Compound & Space group & Functional & Static relative permittivity \\
\hline
Ag2Bi2Se4O13 & C2/m & ML-r²SCANh & 18.8 \\
Cu2ZnGeTe3S & Cm & ML-r²SCAN & 15.7 \\
Eu$_2$MoO$_6$ & Aea2, #41 & ML-HSE06 & 16.7 \\
Na$_2$S$_3$ & Cmc2$_1$, #36 & ML-r²SCAN and r²SCAN+rVV10 & 8.3 \\
K$_2$SC$_2$ & P-3m1, #164 & ML-r²SCAN & 6.17 \\
Cd$_4$HgGe$_2$S$_9$ & Pm, #6 & ML-r²SCAN and PBEsol+U & 11.2 \\
Ga$_4$Ru$_3$Rh$_2$O$_{15}$ & Cmm2, #35 & ML-r²SCANh & 15.7 \\
Sr$_4$UMo$_3$O$_{16}$ & R-3m, #166 & ML-r²SCANh & 10.7 \\
Hf$_4$Ti$_2$SiGeO$_{16}$ & P2$_1$, #4 & ML-r²SCAN & 22.5 \\
B$_6$Al$_2$SiS$_{14}$ & P3, #143 & ML-r²SCAN & 7.5 \\
BeV$_2$O$_4$ & I4$_1$/a, #88 & ML-r²SCAN and HSE06 & 11.2 \\
MgP$_2$O$_6$ & P4/mbm, #127 & ML-r²SCAN & 5.96 \\
Na2Ti3O7-type Li$_2$Ti$_3$O$_7$ & - & ML-r²SCAN & 23.1 \\
TaTe$_4$I & P-1, #2 & ML-r²SCAN and r²SCAN+rVV10 & 23.4 \\
Ba$_2$Gd$_2$O$_2$S$_3$ & C2/m, #12 & ML-r²SCAN and r²SCAN+rVV10 & 14.1 \\
Li$_4$MnTiO$_6$ & I-4, #82 & ML-r²SCAN+U and HSE06 & 16.9 \\
LiAl$_2$Mo$_3$O$_{12}$ & P6$_3$/m, #176 & ML-r²SCAN+U, with HSE06's ε∞ & 8.4 \\
Ag$_4$SiP$_8$ & I4$_1$/a, #88 & ML-r²SCAN & 14.2 \\
Ag3Ca2SbO6 & P-31m & ML-r²SCAN & 8.5 \\
Lu$_4$OCl$_6$ & P6$_3$mc, #186 & ML-r²SCAN & 10.4 \\
Ta2H20C17O17 & Cmc21 & ML-r²SCAN and r²SCAN+rVV10 & 4.74 \\
Ca$_2$SnTeSe$_2$ & Cmc2$_1$, #36 & ML-r²SCAN and r²SCAN+rVV10 & 22.9 \\
Sr$_2$Mg$_3$S$_5$ & C2/m, #12 & ML-r²SCAN and r²SCAN+rVV10 & 15.7 \\
CdNi$_3$(CO$_3$)$_4$ & R32, #155 & ML-r²SCAN+U and HSE06 & 8.4 \\
Y$_4$Te$_2$AsP$_2$SN & C2/m, #12 & ML-r²SCAN and r²SCAN+rVV10 & 20.5 \\
Rb$_2$LiZn$_3$I$_3$Cl$_6$ & Cc, #9 & ML-r²SCAN and r²SCAN+rVV10 & 6.21 \\
Li$_5$Er$_4$Si$_4$O$_{16}$F & I-4, #82 & ML-r²SCAN & 10.9 \\
HfH$_2$S & P-3m1, #164 & ML-r²SCAN and r²SCAN+rVV10 & 17.5 \\
MnVO$_4$ & C2/m, #12 & ML-r²SCAN+U, with HSE06's ε∞ & 14.8 \\
Y$_2$O$_2$(SeO$_4$) & I4$_1$/acd, #142 & ML-r²SCAN & 12.7 \\
Sr$_9$Li$_{12}$Hf$_2$Si$_6$N$_{22}$ & P2$_1$/m, #11 & ML-r²SCANh & 16.0 \\
Cs$_2$SrU$_2$O$_7$ & I4/mmm, #139 & ML-r²SCANh & 15.9 \\